Approximate values from a learned model for materials that may not exist.

We ran ML-r2SCAN+rVV10 with HSE06 band edges on Ca(001) on WO3(001) (monoclinic tungsten trioxide structure) and found that its Schottky barrier to the conduction band is 0.03 eV.
When Ga(010) on LiNbO3(11−20) (lithium niobate structure) is calculated with ML-r2SCAN+rVV10 with HSE06 band edges, the Schottky barrier to the conduction band is 0.65 eV.
We ran ML-r2SCAN+rVV10 with HSE06 band edges on the interface between titanium aluminide (101) and diamond-type carbon(111) and found that its Schottky barrier to the conduction band is 3.94 eV.
We ran ML-r2SCAN+rVV10 with HSE06 band edges on the interface between nickel monoaluminide (110) and calcium oxide (110) and found that its Schottky barrier to the conduction band is 1.76 eV.
When the interface between indium(101) and sodium chloride (001) is calculated with ML-r2SCAN+rVV10 with HSE06 band edges, the Schottky barrier to the conduction band is 2.71 eV.
When the interface between platinum(111) and lanthanum oxybromide (001) is calculated with ML-r2SCAN+rVV10 with HSE06 band edges, the Schottky barrier to the conduction band is 2.29 eV.
When the interface between nickel monoaluminide (110) and yttrium oxyfluoride (0001) is calculated with ML-r2SCAN+rVV10 with HSE06 band edges, the Schottky barrier to the conduction band is 2.77 eV.
We ran ML-r2SCAN+rVV10 with HSE06 band edges on the interface between palladium(111) and aluminum phosphate (10−12) and found that its Schottky barrier to the conduction band is 3.44 eV.
When the interface between calcium(111) and yttrium fluoride (111) is calculated with ML-r2SCAN+rVV10 with HSE06 band edges, the Schottky barrier to the conduction band is 2.35 eV.
We ran ML-r2SCAN+rVV10 with HSE06 band edges on RuAl(110) on Si2N2O(110) (sinoite structure) and found that its Schottky barrier to the conduction band is 4.14 eV.
When the interface between cobalt aluminide (110) and sodium tantalate (010) is calculated with ML-r2SCAN+rVV10 with HSE06 band edges, the Schottky barrier to the conduction band is 0.42 eV.
When the interface between gold(111) and lithium metasilicate (100) is calculated with ML-r2SCAN+rVV10 with HSE06 band edges, the Schottky barrier to the conduction band is 4.54 eV.
When Mo(110) on Li2CO3(001) (zabuyelite structure) is calculated with ML-r2SCAN+rVV10 with HSE06 band edges, the Schottky barrier to the conduction band is 3.33 eV.
When Ba(110) on MgWO4(010) (wolframite structure) is calculated with ML-r2SCAN+rVV10 with HSE06 band edges, the Schottky barrier to the conduction band is 0.35 eV.
We ran ML-r2SCAN+rVV10 with HSE06 band edges on the interface between cobalt(0001) and copper aluminum oxide (01−12) and found that its Schottky barrier to the conduction band is 1.79 eV.
When the interface between aluminum(001) and niobium pentoxide (111) is calculated with ML-r2SCAN+rVV10 with HSE06 band edges, the Schottky barrier to the conduction band is 0.31 eV.
We ran ML-r2SCAN+rVV10 with HSE06 band edges on the interface between nickel(111) and niobium pentoxide (111) and found that its Schottky barrier to the conduction band is 0.59 eV.
We ran ML-r2SCAN+rVV10 with HSE06 band edges on the interface between chromium(110) and potassium chloride (001) and found that its Schottky barrier to the conduction band is 1.82 eV.
We ran ML-r2SCAN+rVV10 with HSE06 band edges on the interface between Cu3Au(111) and Al-ended lithium aluminate (101) and found that its Schottky barrier to the conduction band is 3.36 eV.
We ran ML-r2SCAN+rVV10 with HSE06 band edges on the interface between osmium(0001) and yttrium fluoride (010) and found that its Schottky barrier to the conduction band is 4.05 eV.
When the interface between palladium(111) and K-ended potassium magnesium fluoride (001) is calculated with ML-r2SCAN+rVV10 with HSE06 band edges, the Schottky barrier to the conduction band is 5.92 eV.
When Cu(111) on YTaO4(−111) (M′-fergusonite structure) is calculated with ML-r2SCAN+rVV10 with HSE06 band edges, the Schottky barrier to the conduction band is 1.80 eV.
We ran ML-r2SCAN+rVV10 with HSE06 band edges on the interface between nickel(001) and barium tungstate (101) and found that its Schottky barrier to the conduction band is 2.21 eV.
We ran ML-r2SCAN+rVV10 with HSE06 band edges on the interface between cobalt aluminide (110) and aluminum fluoride (11−20) and found that its Schottky barrier to the conduction band is 2.31 eV.
When Pt(001) on Na2O(110) (antifluorite structure) is calculated with ML-r2SCAN+rVV10 with HSE06 band edges, the Schottky barrier to the conduction band is 1.25 eV.
When the interface between niobium(110) and potassium bromide (110) is calculated with ML-r2SCAN+rVV10 with HSE06 band edges, the Schottky barrier to the conduction band is 1.28 eV.
We ran ML-r2SCAN+rVV10 with HSE06 band edges on the interface between Cu3Au(111) and lithium gallate (100) and found that its Schottky barrier to the conduction band is 2.05 eV.
We ran ML-r2SCAN+rVV10 with HSE06 band edges on the interface between tin(100) and beryllium aluminate (101) and found that its Schottky barrier to the conduction band is 4.57 eV.
When Ru(0001) on SrO-ended SrTiO3(001) (cubic perovskite structure) is calculated with ML-r2SCAN+rVV10 with HSE06 band edges, the Schottky barrier to the conduction band is 1.31 eV.
When the interface between rhodium(001) and strontium hafnate (001) is calculated with ML-r2SCAN+rVV10 with HSE06 band edges, the Schottky barrier to the conduction band is 2.43 eV.
When the interface between lead(001) and Al-ended lithium aluminate (101) is calculated with ML-r2SCAN+rVV10 with HSE06 band edges, the Schottky barrier to the conduction band is 2.97 eV.
When the interface between platinum(111) and calcium oxide (110) is calculated with ML-r2SCAN+rVV10 with HSE06 band edges, the Schottky barrier to the conduction band is 2.77 eV.